Estimates for ideal, clean interfaces

surrogate r2SCAN+rVV10 gives tetragonal WSi$_2$(101) with a C15 YNi$_2$(111) overlayer a W$_{sep}$ of 3.7 J/m².
surrogate r2SCAN+rVV10 gives rhombohedral RbNdSe$_2$(10$\bar{1}$4) with a tetragonal AgAlS$_2$(110) overlayer a W$_{sep}$ of 0.5 J/m².
surrogate r2SCAN+rVV10 gives CsCl-type TmTl(100) with a cubic LaPb$_3$(100) overlayer a W$_{sep}$ of 2.1 J/m².
surrogate r2SCAN+rVV10 predicts that orthorhombic Mo$_2$C(101) with a tetragonal CoPt(001) overlayer has a W$_{sep}$ of 4.4 J/m².
surrogate r2SCAN+rVV10 predicts that tetragonal W$_2$B(211) with a hexagonal Ho(10$\bar{1}$1) overlayer has a W$_{sep}$ of 3.8 J/m².
surrogate r2SCAN+rVV10 predicts that cubic GaAs(100) with a L10 NbIr(100) overlayer (remark: this method failed a lab check: work of separation) has a W$_{sep}$ of 3.2 J/m².
surrogate r2SCAN+rVV10 predicts that tetragonal VNi$_3$(001) with a tetragonal Ti$_2$N(110) overlayer has a W$_{sep}$ of 4.4 J/m².
surrogate r2SCAN+rVV10 gives hexagonal LaSeF(10$\bar{1}$0) with a tetragonal K$_2$HgO$_2$(001) overlayer a W$_{sep}$ of 0.3 J/m².
surrogate r2SCAN+rVV10 predicts that hexagonal Ti$_2$InN(0001) with a rhombohedral Ni$_3$Se$_2$(10$\bar{1}$1) overlayer has a W$_{sep}$ of 3.5 J/m².
surrogate r2SCAN+rVV10 predicts that cubic YIr$_2$(111) with a 1T-PdTe$_2$(0001) overlayer has a W$_{sep}$ of 2.4 J/m².
surrogate r2SCAN+rVV10 gives Pd(111) on a NaF(110) substrate (remark: this method failed a lab check: a work of adhesion's change between two substrates) a W$_{sep}$ of 0.6 J/m².
surrogate r2SCAN+rVV10 predicts that orthorhombic V$_2$B$_3$(010) with a NaCl-type ThGe(100) overlayer has a W$_{sep}$ of 4.1 J/m².
surrogate r2SCAN+rVV10 gives hexagonal Ti(0001) with a hexagonal Ti$_2$InN(0001) overlayer a W$_{sep}$ of 4.5 J/m².
surrogate r2SCAN+rVV10 predicts that hexagonal PtSn(10$\bar{1}$0) with a hexagonal NbB$_2$(10$\bar{1}$1) overlayer has a W$_{sep}$ of 1.7 J/m².
surrogate r2SCAN+rVV10 predicts that MAX-phase Ti$_2$GaN(0001) with a hexagonal Hf$_5$Si$_3$(0001) overlayer has a W$_{sep}$ of 4.4 J/m².
surrogate r2SCAN+rVV10 gives orthorhombic Si$_2$N$_2$O(100) with a rhombohedral NaScO$_2$(0001) overlayer a W$_{sep}$ of 1.2 J/m².
surrogate r2SCAN+rVV10 predicts that R-3m Bi2GeTe4(0001) on P21/m PbTi3O7(100) has a W$_{sep}$ of 0.3 J/m².
surrogate r2SCAN+rVV10 gives I4/mmm Ca4Sb2O(001) on P42/mnm NiF2(100) a W$_{sep}$ of 1 J/m².
surrogate r2SCAN+rVV10 gives Pnma PtGe(011) on P6/mmm ScB2(10-11) a W$_{sep}$ of 2.5 J/m².
surrogate r2SCAN+rVV10 predicts that Ti(0001) on a LiTaO$_3$(11$\bar{2}$0) substrate (remark: this method failed a lab check: a work of adhesion's change between two substrates) has a W$_{sep}$ of 3.1 J/m².
surrogate r2SCAN+rVV10 gives tetragonal Ni$_3$P(110) with a B2 TiRe(100) overlayer a W$_{sep}$ of 4.9 J/m².
surrogate r2SCAN+rVV10 predicts that cubic AgBr(100) with a cubic IrP$_3$(100) overlayer has a W$_{sep}$ of 0.7 J/m².
surrogate r2SCAN+rVV10 gives Cmcm NbB(010) on I4/mmm MoSi2(001) a W$_{sep}$ of 5.1 J/m².
surrogate r2SCAN+rVV10 predicts that the rhombohedral LiCoO2(10-14)/trigonal CaMg2As2(0001) interface has a W$_{sep}$ of 1 J/m².
surrogate r2SCAN+rVV10 predicts that cubic VN(100) with a tetragonal Hf$_2$Si(101) overlayer has a W$_{sep}$ of 2.5 J/m².
surrogate r2SCAN+rVV10 predicts that α-Ge$_3$N$_4$(10$\bar{1}$0) with a cubic Li$_2$Se(110) overlayer has a W$_{sep}$ of 1.7 J/m².
surrogate r2SCAN+rVV10 predicts that Au(001) on a ScPO$_4$(100) substrate (remark: this method failed a lab check: a work of adhesion's change between two substrates) has a W$_{sep}$ of 0.5 J/m².
surrogate r2SCAN+rVV10 gives cubic SrN$_2$O$_6$(110) with a monoclinic Cu$_2$SnS$_3$(010) overlayer a W$_{sep}$ of 0.4 J/m².
surrogate r2SCAN+rVV10 predicts that Pt$_3$Sn(111) on a B-terminated Ta$_2$B(001) substrate (remark: this method has passed no lab check, and failed one on pairs that react) has a W$_{sep}$ of 3.6 J/m².
surrogate r2SCAN+rVV10 gives P-31m SrSb2O6(10-12) on Pm-3m K3OI(100) a W$_{sep}$ of 1.7 J/m².
surrogate r2SCAN+rVV10 predicts that Fm-3m Fe3Al(110) on Pmmn CuTe(001) has a W$_{sep}$ of 1.3 J/m².
surrogate r2SCAN+rVV10 predicts that hexagonal LaZn$_5$(11$\bar{2}$1) with a tetragonal NbAs(001) overlayer has a W$_{sep}$ of 3.4 J/m².